Estimates for ideal, clean interfaces

{"compound": "Im-3m W(110) on P-1 Te3SeO8(001)", "method": "estimated r2SCAN+rVV10", "remark": "this method failed a lab check: work of separation", "work of separation per unit area [J/m²]": 2.09}
{"compound": "GaF3(01-12) [R-3c] with a NaLuS2(10-14) [R-3m] overlayer", "method": "estimated r2SCAN+rVV10", "work of separation per unit area [J/m²]": 0.53}
{"compound": "Ti2Se(010) [Pnnm] with a Ta3B2(100) [P4/mbm] overlayer", "method": "estimated r2SCAN+rVV10", "work of separation per unit area [J/m²]": 3.83}
{"compound": "CoAl(110) on ZrC(001) (rock salt structure)", "method": "estimated r2SCAN+rVV10", "remark": "this method has passed no lab check, and failed one on pairs that react", "interface separation energy [J/m²]": 2.58}
{"compound": "LaPd3(111) [Pm-3m] with a MoN(11-20) [P63mc] overlayer", "method": "estimated r2SCAN+rVV10", "work of separation per unit area [J/m²]": 3.09}
{"compound": "TaAs2(10-1) [C2/m] with a TaS2(0001) [P63/mmc] overlayer", "method": "estimated r2SCAN+rVV10", "work of separation per unit area [J/m²]": 0.46}
{"compound": "ZnS(0001)B [P63mc] with a NaYS2(0001) [R-3m] overlayer", "method": "estimated r2SCAN+rVV10", "work of separation per unit area [J/m²]": 0.39}
{"compound": "BN(0001) [P63/mmc] with a Cs2O(0001) [R-3m] overlayer", "method": "estimated r2SCAN+rVV10", "work of separation per unit area [J/m²]": 0.28}
{"compound": "C2/m Ni3Sn4(001) on P4/nmm LaCuOSe(102)", "method": "estimated r2SCAN+rVV10", "remark": "this method failed a lab check: work of separation", "work of separation per unit area [J/m²]": 1.16}
{"compound": "I4/mmm TaNi2(112) on P4/mmm FePt(001)", "method": "estimated r2SCAN+rVV10", "work of separation per unit area [J/m²]": 5.06}
{"compound": "P6/mmm CoSn(0001) on P6/mmm BaAg5(0001)", "method": "estimated r2SCAN+rVV10", "work of separation per unit area [J/m²]": 2.06}
{"compound": "BaF2(111) [Fm-3m] with a K(111) [Im-3m] overlayer", "method": "estimated r2SCAN+rVV10", "remark": "this method failed a lab check: work of separation", "work of separation per unit area [J/m²]": 0.27}
{"compound": "ThNi2(10-11) [P6/mmm] with a Ti3InN(100) [Pm-3m] overlayer", "method": "estimated r2SCAN+rVV10", "work of separation per unit area [J/m²]": 3.06}
{"compound": "CaTiO3(001) [Pnma] with a MnIr(110) [P4/mmm] overlayer", "method": "estimated r2SCAN+rVV10", "remark": "this method failed a lab check: work of separation", "work of separation per unit area [J/m²]": 1.67}
{"compound": "P63/mmc Dy(0001) on I4/mcm Co2B(101)", "method": "estimated r2SCAN+rVV10", "work of separation per unit area [J/m²]": 4}
{"compound": "CaMoO4(001) [I41/a] with a ScTaO4(110) [P2/c] overlayer", "method": "estimated r2SCAN+rVV10", "work of separation per unit area [J/m²]": 1.27}